Values estimated by a neural network

Within ML-r2SCAN+rVV10 with HSE06 band edges, a TaNi2(110) contact on AlSb(111)A, lattice match 4 (remark: this method failed a lab check) is found to have an n-type SBH of 0.98 eV.

Within ML-r2SCAN+rVV10 with HSE06 band edges, P4/mmm CoPt(001) on P42/mnm MgF2(100), fit 2 (remark: this method failed a lab check) is found to have an n-type SBH of 2.90 eV.